# Surrogate-model predictions

LaCo2Si2 [I4/mmm]
functional: ML-r2SCAN
interband ε2 averaged over 800–2500 nm: 24.8

Ta3Co8Ag [R-3m]
functional: ML-r2SCAN
μ0M: 0.833 T

Pd2CuAg2 [C2/c]
functional: ML-r2SCAN
ρλ: 13.2 ×10⁻¹⁶ Ω m²

Bi(CO3)I [P2_1/c]
functional: ML-r²SCAN+rVV10
DOS effective mass m*_DOS (holes): 3.66 m₀

CaIrF5 [C2/c]
functional: ML-r2SCAN
Poisson's ratio σ: 0.336

Li5NBr2 [Immm], calculated at 300 K
functional: ML-r2SCAN
lattice thermal conductivity at a grain size of 100 nm: 1.61 W/(m·K)

Ba2MgUO6 [Fm-3m]
functional: ML-r2SCAN
estimated Eg^dir (with SOC): 1.92 eV

ZrIr3 (111) (Pm-3m) on a HfS2 (0001) (P-3m1) substrate
functional: ML-r²SCAN+rVV10
d_min (film–substrate): 2.30 Å